At the ML-r2SCAN+rVV10 level, the Ba5Ta4O15(0001)/AlGaAs2(001) [zincblende (100)] interface (remark: this method failed a lab check) shows a W_sep of 0.77 J m-2.
According to ML-r2SCAN+rVV10, the Zr2Si(101)/MgBr2(0001) interface (remark: this method failed a lab check) has a W_sep of 0.30 J m-2.
At the ML-r2SCAN+rVV10 level, the HfH2(101)/CdP2(010) interface (remark: this method failed a lab check) shows a W_sep of 1.28 J m-2.
According to ML-r2SCAN+rVV10, the CaPdF6(01-12)/KTaO3(110) interface (remark: this method failed a lab check) has a W_sep of 0.94 J m-2.
According to ML-r2SCAN+rVV10, the LiO(0001)/c-BN(110) interface (remark: this method failed a lab check) has a W_sep of 0.53 J m-2.
According to ML-r2SCAN+rVV10, I41md NbAs(001) on Pnma Sr3GeO(010) (remark: this method failed a lab check) has a W_sep of 1.73 J m-2.
According to ML-r2SCAN+rVV10, P63/m Si3N4(11-20) on Fm-3m ScS(100) (remark: this method failed a lab check) has a W_sep of 2.22 J m-2.
According to ML-r2SCAN+rVV10, the NiSi(001)/TiS3(001) interface (remark: this method failed a lab check) has a W_sep of 1.13 J m-2.
According to ML-r2SCAN+rVV10, the DyH2(110)/MgRh2O4(111) interface (remark: this method failed a lab check) has a W_sep of 3.92 J m-2.
According to ML-r2SCAN+rVV10, the TiAlN2(001) [rock salt (100)]/GaSb(100) interface (remark: this method failed a lab check) has a W_sep of 1.38 J m-2.
According to ML-r2SCAN+rVV10, the RbTbS2(10-14)/GaAs(100) interface (remark: this method failed a lab check) has a W_sep of 0.78 J m-2.
At the ML-r2SCAN+rVV10 level, the NiWO4(120)/RbLuS2(0001) interface (remark: this method failed a lab check) shows a W_sep of 0.39 J m-2.